A fitted model's guesses

Calculations on the HgCdS (Hg fraction 0.1875)/AlGaSb (Al fraction 0.25) heterojunction, strained to InP (001) with ML-HSE06+SOC (remark: this method failed a lab check) yield a ΔE_v (Hg0.1875Cd0.8125S relative to Al0.25Ga0.75Sb) of -1.88 eV.
Calculations on the AlSb/In0.1875Al0.8125As0.75Sb0.25 heterojunction, strained to GaSb (110) with ML-HSE06+SOC (remark: this method failed a lab check) yield a ΔE_v (AlSb relative to In0.1875Al0.8125As0.75Sb0.25) of 0.25 eV.
Calculations on the In0.1875Ga0.8125As0.25Sb0.75/Al0.5625Ga0.4375As0.375Sb0.625 heterojunction, strained to InP (001) with ML-HSE06+SOC (remark: this method failed a lab check) yield a ΔE_v (In0.1875Ga0.8125As0.25Sb0.75 relative to Al0.5625Ga0.4375As0.375Sb0.625) of 0.44 eV.
With ML-HSE06+SOC, we obtain for the InAlP (In fraction 0.9375)/Hg0.6875Mg0.3125S0.375Se0.625 heterojunction, strained to InP (001) (remark: this method failed a lab check) a ΔE_v (In0.9375Al0.0625P relative to Hg0.6875Mg0.3125S0.375Se0.625) of 0.15 eV.